Estimated by a model fitted to DFT

ML-predicted HSE06 run on β-Si3N4, Li on Si's site next to interstitial O (remark: shallow levels aren't counted) finished: transition level below conduction band (+1/0) = 5.36 eV
ML-predicted HSE06 run on alpha-quartz SiO2 (P3221), F_O-Fe_Si pair (remark: shallow levels aren't counted) finished: transition level below conduction band (+1/0) = 6.98 eV
ML-HSE06 run on monoclinic HfO2, 1NN complex of the B_Hf substitutional defect with the F interstitial finished: binding energy at E_F = mid-gap = 0.47 eV
estimated HSE06 run on 4H-SiC (P63mc), Cl_C-N_C complex finished: pair binding energy at total charge +1 = 0.28 eV
ML-predicted HSE06 run on C, -2 state of vacancy-mediated Pt_C (V_C partner), diamond-cubic finished: kinetic barrier to long-range diffusion = 8.54 eV
estimated HSE06 run on α-Al2O3 (R-3c), nearest-neighbour configuration of Fe substituting for Al and the Fe_Al substitutional defect finished: reaction energy gain for Fe_Al(0) + Fe_Al(+1) → Fe_Al–Fe_Al(+1) = 0.25 eV
surrogate HSE06 run on wurtzite GaN, Te substituting for N immediately neighbouring a single S atom replacing N finished: binding energy for S_N(+1) + Te_N(+1) → S_N–Te_N(+2) = -0.39 eV
ML-HSE06 run on h-BN (P63/mmc), complex of oxygen in place of one nitrogen atom and a rhenium atom occupying a boron site finished: pair binding energy for a Fermi level at the valence band's top = -2.05 eV
ML-HSE06 run on quartz-type GeO2, nearest-neighbor pair of P substituting for Ge and Ga at a Ge site (remark: shallow levels aren't counted) finished: position of the +1/0 level above the VBM = 0.72 eV
ML-estimated HSE06 run on monoclinic ZrO2, Ge replacing a Zr atom paired with interstitial Mn finished: binding energy evaluated at the host's own trapped hole's level = 0.41 eV
ML-predicted HSE06 run on wurtzite AlN, first-neighbour pair formed by Na at an interstitial site and C occupying one N site (remark: shallow levels aren't counted) finished: depth of the +2/+1 level below the CBM = 5.53 eV
ML-predicted HSE run on wurtzite ZnO (P63mc), Lu on Zn's site next to interstitial vanadium (V, which isn't a vacancy) (remark: shallow levels aren't counted) finished: E(2+/3+) - E_VBM = 1.39 eV
ML-HSE06 run on HfZrO4 (Pc), In substituting for Zr paired with W at a Hf site, an ordered alloy finished: energy gain upon In_Zr(-1) + W_Hf(+1) → In_Zr–W_Hf(0) = 0.31 eV
estimated HSE06 run on silicon, first-neighbour pair formed by one Na atom in an interstitial position and substitutional As on the Si site finished: association energy for As_Si(+1) + Na_i(+1) → As_Si–Na_i(+2) = -0.46 eV
estimated HSE06 run on monoclinic Ga2O3, C on O's site next to Mo on Ga's site (remark: shallow levels aren't counted) finished: transition level below conduction band (+4/+3) = 2.55 eV